amorphous Si78Y17Ca5 oxide was studied in ML-r2SCAN (remark: a learned potential made the glass), where its ΔEf equals -3.1 eV/atom.
Within ML-r2SCAN+rVV10, amorphous In30.9Si4.3Ga3.9O60.9 (remark: a learned potential made the glass) is found to have a modulus of elasticity of 104 GPa.
Bi2Zr6O15 in Pc was studied in ML-r2SCAN, where its estimated energy band gap equals 3.2 eV.
Within ML-r2SCAN, the scandium niobium nitride ScNb3N6 in P6322, hexagonal is found to have an E_form of -1.2 eV/atom.
amorphous MgGeTeSe (atomic ratio Mg:Ge:Te:Se = 20:21:40:19) was studied in ML-r2SCAN+rVV10 (remark: a learned potential made the glass), where its material density equals 4.8 g/cm^3.
ordered K0.75Na0.25VO3 in R3m, rhombohedral was studied in ML-r2SCAN, where its ion-clamped dielectric constant (r²SCAN) equals 3.4.
Hf2NbGa6Au9 in C2/c was studied in ML-r2SCAN, where its G-modulus equals 36 GPa.
The (10-11) surface of samarium manganese aluminum sulfide Sm3MnAlS7 in P63, hexagonal (from the bulk band edges) was studied in ML-r2SCAN (remark: 4f levels left out), where its ionization energy equals 5.5 eV.